# Surrogate-model predictions for possibly hypothetical materials (not simulated directly)

Gd1 H16 La1 N8 Na2 (C2, #5) / ML-r2SCAN, quasi-harmonic to first order / direction-averaged linear expansion coefficient αL(300 K) computed with the r2SCAN functional: 23 ppm/°C
Co1 Cu1 Pt6 (Fm-3m, #225) / ML-r2SCAN, quasi-harmonic to first order / direction-averaged linear expansion coefficient αL(300 K) computed with the r2SCAN functional: 10 ppm/°C
Ti4CoGa2 (R-3m) / ML-r2SCAN, quasi-harmonic to first order / direction-averaged linear expansion coefficient αL(300 K) computed with the r2SCAN functional: 10 ppm/°C
C24H22ClNO3 (P1) / ML-r2SCAN, quasi-harmonic to first order / direction-averaged linear expansion coefficient αL(300 K) computed with the r2SCAN functional: 22 ppm/°C